compound	method	remark	Schottky barrier to the conduction band [eV]
Be$_2$Fe/β-Ga$_2$O$_3$(001) interface	ML-r2SCAN with HSE06 band edges	this method failed a lab check	-0.2